Values estimated by a neural network for real and hypothetical materials (not calculations)

With ML-DFT (r2SCAN), we obtain for Tb2Ni4Au3P (P-4m2) an unscreened plasma frequency of 3.56 eV. Calculations on Ba2La2Y2Pd5 (P-3m1) with ML-DFT (r2SCAN) yield an unscreened plasma frequency of 2.91 eV. Calculations on TaCoPd2 (Amm2) with ML-DFT (r2SCAN) yield an unscreened plasma frequency of 2.10 eV. With ML-DFT (r2SCAN), we obtain for Ti4GeC2Sb (P-6m2) an unscreened plasma frequency of 4.46 eV. With ML-DFT (r2SCAN), we obtain for Co3RuAl4 (Im-3m) an unscreened plasma frequency of 4.50 eV. Calculations on Nb3Al12RuPt8 (C2/m) with ML-DFT (r2SCAN) yield an unscreened plasma frequency of 3.36 eV. With ML-DFT (r2SCAN), we obtain for ordered ZrIn0.5Al0.5 (P4/mmm) an unscreened plasma frequency of 5.05 eV. Calculations on La3Au4Zn4 (Immm) with ML-DFT (r2SCAN) yield an unscreened plasma frequency of 3.90 eV. Calculations on YCu4Mg (P4_2/mmc) with ML-DFT (r2SCAN) yield an unscreened plasma frequency of 5.13 eV. With ML-DFT (r2SCAN), we obtain for TaV2 (Fd-3m) an unscreened plasma frequency of 3.38 eV. Calculations on La3YCo (C2/m) with ML-DFT (r2SCAN) yield an unscreened plasma frequency of 2.16 eV. With ML-DFT (r2SCAN), we obtain for AgGaSe2 (P3m1) an unscreened plasma frequency of 1.05 eV.